Rough figures, taken from calculations and perturbed at random.

Approximate r²SCAN puts the E_b(sol–vac) (attraction positive) for Co migration by the vacancy mechanism in Ag (Fm-3m, fcc, on Ag's site, paired with a vacancy of Ag) at -0.01 eV.
Here the association energy ((Mn_Ga-Sc_Ga)²⁺ from Mn_Ga²⁺ + Sc_Ga⁰, energy released on pairing) for Mn on Ga's site next to Sc on Ga's site in wurtzite GaN (P63mc) is given by approximate r²SCAN as 0.3 eV.
Our approximate r²SCAN+rVV10 with HSE06 band edges estimate of the E_v(bottom layer) - E_v(top layer) for monolayer WSeTe stacked on monolayer WSi₂N₄ (remark: this method failed a lab check: barrier for holes) is about -1.00 eV.
Note that the approximate r²SCAN+rVV10 unrelaxed W_sep for 1L GaTe supported on 1T-TaSe₂ is 0.1 J/m².
[approximate r²SCAN] The impurity energy at the interface relative to the Si interior for Al incorporated on Ge or Si sites at the boundary between the Si₀.₇₅Ge₀.₂₅ layer and the underlying Si(001) (1.69×10¹⁴ per cm²) (remark: the alloy is an ordered stand-in) is -0.21 eV.
Approximate r²SCAN (VASP, relaxed) predicts the ΔΦ_Bn for the Si₀.₅Ge₀.₅/amorphous Ti₀.₅₀(Si,Ge)0.50 interface (sample 3) with As in place of Si at site 2 of layer 2 (neighboring atoms: 2 Ge and 2 Si) to be -0.21 eV.
The table lists the approximate HSE 3D migration barrier for diffusion of the Ca_In-Vac_In complex in indium(III) oxide (No. 206, bixbyite, net charge -4) (remark: The guest and the vacancy have formal charges of one sign, so they may repel, and be kept together only by the definition) as about 2.4 eV.
If approximate HSE is used for interstitial Li (Liᵢ) diffusion in calcium fluoride (No. 225, fluorite-type, singly positive), the resulting 3D migration barrier is about 0.93 eV.
The E_v(first layer) - E_v(second layer) obtained with approximate HSE06 + spin-orbit coupling for the InAs/In₀.₄₃₇₅Ga₀.₅₆₂₅As₀.₀₆₂₅P₀.₄₃₇₅Sb₀.₅ heterojunction on InAs(001) is -0.31 eV.
Going by approximate r²SCAN, the highest transition state energy for dopant hopping for diffusion of the Sc_Hf-Vac_Hf complex in hafnia (No. 14, monoclinic, net charge -5) (remark: The guest and the vacancy have formal charges of one sign, so they may repel, and be kept together only by the definition) should be 2.08 eV.
Using approximate HSE06 + spin-orbit coupling, we find that the E_c(second layer) - E_c(first layer) for the Ge/GaP₀.₀₆₂₅As₀.₉₃₇₅ heterojunction on GaAs(110) (remark: this method failed a lab check: barrier for electrons) is about 0.09 eV.
